Neural-network predictions for real and hypothetical materials (not calculations)

crystal	method	remark	work of separation [J/m²]
Pmn21 Cu2HgSiSe4(110) on Amm2 KNbO3(010), fit 3	ML-r2SCAN+rVV10	this method failed a lab check	0.5
film of titanium digermanide (010) on magnesium oxide (100), coincidence cell 2	ML-r2SCAN+rVV10	this method failed a lab check	0.5
film of Ti9Se2(010) on titanium digermanide (001)	ML-r2SCAN+rVV10	this method failed a lab check	2.6
film of nickel monoboride (010) on vanadium dihydride (111)	ML-r2SCAN+rVV10	this method failed a lab check	2.2
film of yttrium dihydride (110) on rhombohedral phosphorus(0001)	ML-r2SCAN+rVV10	this method failed a lab check	1.4
Fm-3m NaCl(100) on I4/m Hf5Te4(110), fit 2	ML-r2SCAN+rVV10	this method failed a lab check	0.4
film of zinc chloride (100) on BiAlO3(11-20)	ML-r2SCAN+rVV10	this method failed a lab check	1.1
film of tin(100) on thorium dioxide (111)	ML-r2SCAN+rVV10	this method failed a lab check	0.5
film of IrGe(001) on niobium phosphide (001)	ML-r2SCAN+rVV10	this method failed a lab check	3.9
film of strontium bismuth tantalate (100) on silver sulfate (001)	ML-r2SCAN+rVV10	this method failed a lab check	1.0
film of indium monotelluride (111) on Ca3AsN(100)	ML-r2SCAN+rVV10	this method failed a lab check	1.2
film of strontium hafnate (010) on lanthanum fluoride selenide (10-10)	ML-r2SCAN+rVV10	this method failed a lab check	1.0
film of titanium aluminide (001) on monoclinic molybdenum dioxide (010)	ML-r2SCAN+rVV10	this method failed a lab check	4.5
film of ferroelectric orthorhombic hafnium oxide (100) on bismuth oxychloride (001)	ML-r2SCAN+rVV10	this method failed a lab check	0.5
Fm-3m Rb2S(110) on Pnnm OsSb2(110)	ML-r2SCAN+rVV10	this method failed a lab check	0.6
film of gold(111) on titanium trialuminide (001)	ML-r2SCAN+rVV10	this method failed a lab check	3.5
film of CuAu3(100) on Nb2Se(001)	ML-r2SCAN+rVV10	this method failed a lab check	1.7
Cmcm NbB(111) on R-3m MgB9N(10-11)	ML-r2SCAN+rVV10	this method failed a lab check	3.9
film of tetraindium tritelluride (010) on lithium tantalate (11-20)	ML-r2SCAN+rVV10	this method failed a lab check	0.4
film of iron palladium (001) on NaHoS2(10-14)	ML-r2SCAN+rVV10	this method failed a lab check	1.3
film of BST50(110) [perovskite (100)] on V2Se9(110)	ML-r2SCAN+rVV10	this method failed a lab check	0.6
film of strontium tungstate (001) on lanthanum phosphide (100), coincidence cell 2	ML-r2SCAN+rVV10	this method failed a lab check	0.7
film of Cs2Se3(010) on Ba3GeO(010)	ML-r2SCAN+rVV10	this method failed a lab check	0.7
P-3m1 Ni2In3(0001) on P-3m1 Hf2N2S(01-11)	ML-r2SCAN+rVV10	this method failed a lab check	1.1
film of iron(110) on CoPt(100)	ML-r2SCAN+rVV10	this method failed a lab check	4.9
film of cobalt distannide (100) on SrMg2Bi2(0001)	ML-r2SCAN+rVV10	this method failed a lab check	0.8
P4/mmm MnAl(001) on P-31m Ta2N(11-2-1)	ML-r2SCAN+rVV10	this method failed a lab check	3.8
film of neodymium oxide (0001) on actinium(100)	ML-r2SCAN+rVV10	this method failed a lab check	1.1
film of bismuth(01-12) on iron monosilicide (110)	ML-r2SCAN+rVV10	this method failed a lab check	1.6
film of titanium nitride (100) on dititanium nitride (111)	ML-r2SCAN+rVV10	this method failed a lab check	3.4
film of titanium aluminum carbide 312 (0001) on lithium zinc nitride (100)	ML-r2SCAN+rVV10	this method failed a lab check	4.0
I41md NbP(001) on I4/m Zr5Te4(110)	ML-r2SCAN+rVV10	this method failed a lab check	2.4